Surrogate-model predictions

| Crystal | Space group | System | Functional | Remark | Result |
|---|---|---|---|---|---|
| o-HfO2 | Pca21 | Al substituting for Hf with a single S atom replacing O as its nearest neighbour | ML-estimated HSE06 | shallow levels aren't counted | transition level for +5/+3 relative to the VBM 1.23 eV |
| rutile GeO2 | - | 1NN complex of a vacancy left by a missing Ge atom with an extra Ni atom between lattice sites | estimated HSE06 | shallow levels aren't counted | energy of the +2/+1 transition above the valence band top 0.35 eV |
| 4H-SiC | P63mc | complex of antimony on the carbon site and a missing silicon atom | estimated HSE06 | - | defect-pair binding energy for Sb_C(+1) + v_Si(-2) → Sb_C–v_Si(-1) 4.7 eV |
| monoclinic ZrO2 | - | extra F atom between lattice sites immediately neighbouring a single S atom replacing O | ML-predicted HSE06 | - | binding energy of the pair in charge state +6 1.59 eV |
| ZB InP | - | substitutional molybdenum on the indium sublattice paired with scandium substituting for indium | estimated HSE06 | - | charge-neutral pair binding energy 0.04 eV |
| wurtzite AlN | - | Hf_Al-C_i pair | surrogate HSE06 | - | binding energy (Fermi level at the conduction band's bottom) 1.59 eV |
| rock-salt TiC | - | substitutional Cr on the Ti sublattice diffusing with a Ti vacancy | ML-r2SCAN | - | kinetic barrier to long-range diffusion 5.06 eV |
| tetragonal SrTiO3 | - | substitutional Y on the Sr site as a nearest neighbour of the Hf-on-Sr substitution | surrogate HSE06 | - | neutral complex dissociation energy -0.1 eV |
| alpha-SnO | P4/nmm | As-on-O substitution and Ga substituting for Sn side by side | estimated HSE06 | shallow levels aren't counted | CBM-referenced depth of ε(0/-1) 0.04 eV |
| zinc-blende GaAs | F-43m | Te_As substitution beside Be substituting for Ga | surrogate HSE06 | - | binding energy for all-neutral constituents 1.83 eV |
| zinc-blende BAs | - | substitutional Ag on the B site with As on the B sublattice as its nearest neighbour | ML-predicted HSE06 | - | charge-conserving binding energy for Ag_B(-1) + As_B(+1) → Ag_B–As_B(0) 1.28 eV |
| h-BN | - | single O interstitial next to one Be atom in an interstitial position | surrogate HSE06 | - | association energy for Be_i(+2) + O_i(0) → Be_i–O_i(+2) 1.05 eV |
| rhombohedral perovskite LaAlO3 | - | one N atom in an interstitial position and an extra Li atom between lattice sites side by side | ML-estimated HSE06 | - | binding energy for Li_i(+1) + N_i(+2) → Li_i–N_i(+3) -0.01 eV |
| In2O3 | Ia-3 | C on O moving with a neighbouring V_O in the 0 charge state, bixbyite | ML-r2SCAN | - | kinetic barrier to long-range diffusion 1.98 eV |
| cubic Sc2O3 | Ia-3 | complex of interstitial H and substitutional Se on the O site at nearest-neighbour separation | ML-estimated HSE06 | - | binding energy at E_F = mid-gap 0.34 eV |
| Ge | - | complex of S on a lattice site and vanadium in an interstitial position | ML-estimated HSE06 | - | binding energy of the complex (Fermi energy at the valence band edge, energy cost of separating the pair) 0.35 eV |
| HfZrO4 | Pc | C_Hf-Cr_i pair, an ordered alloy | ML-predicted HSE06 | shallow levels aren't counted | transition level above valence band (+2/+1) 3.12 eV |
| hexagonal La2O3 | P-3m1 | extra H atom between lattice sites as a nearest neighbour of one Na atom in place of a host La atom | ML-predicted HSE06 | - | binding energy for Na_La(-2) + H_i(+1) → Na_La–H_i(-1) 0.71 eV |
| monoclinic Ga2O3 | - | nearest-neighbor pair of a Mn_i interstitial and Fe in place of one Ga atom | surrogate HSE06 | - | binding energy associated with Fe_Ga(0) + Mn_i(+1) → Fe_Ga–Mn_i(+1) 0.35 eV |
| zinc-blende ZnSe | - | mobile interstitial Au in the +1 charge state | ML-estimated HSE06 | - | long-range migration barrier 0.46 eV |
| α-quartz SiO2 | - | complex of a P_Si substitution and a S atom occupying an O site | ML-predicted HSE06 | shallow levels aren't counted | transition level above valence band (+1/-1) 5.55 eV |
| Al2O3 | - | C on O moving with a neighbouring V_O carrying total charge +2, corundum | surrogate r2SCAN | - | migration barrier 2.64 eV |
| wurtzite GaN | P63mc | substitutional Mn on the Ga sublattice beside a Lu atom occupying a Ga site | ML-predicted HSE06 | shallow levels aren't counted | thermodynamic 0/-1 level above the valence band 1.73 eV |
| diamond cubic Si | Fd-3m | substitutional Pt dopant complexed with a substitutional vanadium dopant | ML-estimated HSE06 hybrid DFT | - | binding energy (positive if they attract) (Pt_Si(0) + vanadium_Si(+1) → Pt_Si–vanadium_Si(+1)) 0.88 eV |